# Learned estimates of DFT results for materials that may not exist

Within ML-r2SCAN meta-GGA, tetragonal CaNi2As2 (space group #139) is found to have an electron-phonon resistivity at 300 K of 25 μΩ-cm.
Within ML-r2SCAN meta-GGA, MnCoPd6 (space group P4/mmm) is found to have an electron-phonon resistivity at 300 K of 9 μΩ-cm.